Estimates for ideal, clean interfaces

{"formula": "Pm-3m VIr3(110) on F-43m InSb(110)", "xc": "ML-predicted r2SCAN+rVV10", "remark": "this method failed a lab check: work of separation", "work of interfacial separation [J/m^2]": 2.99}
{"formula": "Li2CeP2(0001) (P-3m1)/KInTe2(100) (I4/mcm)", "xc": "ML-predicted r2SCAN+rVV10", "work of interfacial separation [J/m^2]": 0.3}
{"formula": "CoGa(110) (Pm-3m)/TaMoN(001) (P4/nmm)", "xc": "ML-predicted r2SCAN+rVV10", "work of interfacial separation [J/m^2]": 1.86}
{"formula": "Fm-3m Rh(100) on I4/mcm CuAl2(211)", "xc": "ML-predicted r2SCAN+rVV10", "work of interfacial separation [J/m^2]": 5.28}
{"formula": "TbMg(100) (Pm-3m)/TbHg(111) (Pm-3m)", "xc": "ML-predicted r2SCAN+rVV10", "work of interfacial separation [J/m^2]": 2.22}
{"formula": "P63/mmc Zr2InN(0001) on R-3m PtCoO2(01-12)", "xc": "ML-predicted r2SCAN+rVV10", "work of interfacial separation [J/m^2]": 4.45}
{"formula": "HfW2(100) (Fd-3m)/SrO(100) (Fm-3m)", "xc": "ML-predicted r2SCAN+rVV10", "remark": "this method failed a lab check: work of separation", "work of interfacial separation [J/m^2]": 1.91}
{"formula": "WB2(10-12) (P6_3/mmc)/HoMg(110) (Pm-3m)", "xc": "ML-predicted r2SCAN+rVV10", "work of interfacial separation [J/m^2]": 3.21}
{"formula": "berlinite-type GaPO4(01−12)–Ta(110) interface", "xc": "ML-predicted r2SCAN+rVV10", "remark": "this method failed a lab check: a work of adhesion's change between two substrates", "work of separation (WoS) [J/m^2]": 2.31}
{"formula": "KHoS2(0001) (R-3m)/BAs(111)A (F-43m)", "xc": "ML-predicted r2SCAN+rVV10", "work of interfacial separation [J/m^2]": 0.3}
{"formula": "Pt5Se4(001) (P2_1/c)/Hf2Si(211) (I4/mcm)", "xc": "ML-predicted r2SCAN+rVV10", "work of interfacial separation [J/m^2]": 2.63}
{"formula": "NiSb(10-10) (P6_3/mmc)/Ti3AlN(100) (Pm-3m)", "xc": "ML-predicted r2SCAN+rVV10", "work of interfacial separation [J/m^2]": 1.96}